Machine-learning estimates, not calculations

[ML-predicted r2SCAN] GaN (P63mc), Mn(i), q = +3, wurtzite: activation energy for migration = 1.33 eV
[ML-HSE06] rhombohedral LaAlO3 (R-3c), S at a site normally held by O and Se at a site normally held by O side by side: binding energy associated with S_O(+2) + Se_O(0) → S_O–Se_O(+2) = 0.91 eV
[estimated HSE06] 3C-SiC (F-43m), Cl_C-Sb_C pair (remark: shallow levels aren't counted): transition level above valence band (+2/+1) = 2.04 eV
[ML-HSE06] low quartz (SiO2), F_i interstitial beside Ag in place of one Si atom (remark: shallow levels aren't counted): (-3/-4) level measured from the valence band maximum = 5.04 eV